1. Pd6Bi2P in Fm-3m: ML-DFT-r2SCAN imaginary dielectric function ε_2 (interband only) at 1.5 eV 24.3
2. Rb2Ba8Ga8PdAu2 in C2: ML-DFT-r2SCAN imaginary dielectric function ε_2 (interband only) at 1.5 eV 18.9
3. BaGeSb2 in Pmmm: ML-r²SCAN+rVV10 imaginary dielectric function ε_2 (interband only) at 1.5 eV 14.9
4. Sr2PtGa3 in P-6m2: ML-DFT-r2SCAN imaginary dielectric function ε_2 (interband only) at 1.5 eV 15.2
5. Y8CaSe3S4 in Cm: ML-DFT-r2SCAN imaginary dielectric function ε_2 (interband only) at 1.5 eV 14.9
6. Sr2ZnBPdO8 in P4/mmm: ML-DFT-r2SCAN imaginary dielectric function ε_2 (interband only) at 1.5 eV 3.90
7. Ho2Ni2Ca in P4/mbm: ML-DFT-r2SCAN imaginary dielectric function ε_2 (interband only) at 1.5 eV 24.2
8. ordered PdSn0.5Si0.5 in P4/mmm: ML-DFT-r2SCAN imaginary dielectric function ε_2 (interband only) at 1.5 eV 27.6
9. MnAlSn in F-43m: ML-DFT-r2SCAN imaginary dielectric function ε_2 (interband only) at 1.5 eV 18.2
10. CuAg2Sn2Au6 in P4mm: ML-DFT-r2SCAN imaginary dielectric function ε_2 (interband only) at 1.5 eV 24.4
11. Y2Rh3PdAs4 in P-4m2: ML-DFT-r2SCAN imaginary dielectric function ε_2 (interband only) at 1.5 eV 17.5
12. Pd2AgZn in P2_1/m: ML-DFT-r2SCAN imaginary dielectric function ε_2 (interband only) at 1.5 eV 18.3
13. ScNi2Ge2 in I4/mmm: ML-DFT-r2SCAN imaginary dielectric function ε_2 (interband only) at 1.5 eV 12.5
14. Zr5In3Cu8Sn in Amm2: ML-DFT-r2SCAN imaginary dielectric function ε_2 (interband only) at 1.5 eV 27.5
15. Rh2PtSe6 in P4mm: ML-r²SCAN+rVV10 imaginary dielectric function ε_2 (interband only) at 1.5 eV 15.2
16. Ba2Zn2Ge in C2/c: ML-DFT-r2SCAN imaginary dielectric function ε_2 (interband only) at 1.5 eV 18.9
17. La2PdCuSn4 in Amm2: ML-DFT-r2SCAN imaginary dielectric function ε_2 (interband only) at 1.5 eV 24.0
18. CaMgBi in P4/nmm: ML-r²SCAN+rVV10 imaginary dielectric function ε_2 (interband only) at 1.5 eV 8.1
19. Fe5Co5P5Cl2F3 in I4mm: ML-DFT-r2SCAN imaginary dielectric function ε_2 (interband only) at 1.5 eV 16.0
20. LaMo in P4/nmm: ML-DFT-r2SCAN imaginary dielectric function ε_2 (interband only) at 1.5 eV 32.2
21. MnRhSn in P-6: ML-DFT-r2SCAN imaginary dielectric function ε_2 (interband only) at 1.5 eV 18.7
22. BaYPt2P2 in P31m: ML-DFT-r2SCAN imaginary dielectric function ε_2 (interband only) at 1.5 eV 14.6
23. Pt3Ru2Nb3 in F-43m: ML-DFT-r2SCAN imaginary dielectric function ε_2 (interband only) at 1.5 eV 38.2
24. Er3CoSr4 in P-1: ML-DFT-r2SCAN imaginary dielectric function ε_2 (interband only) at 1.5 eV 17.0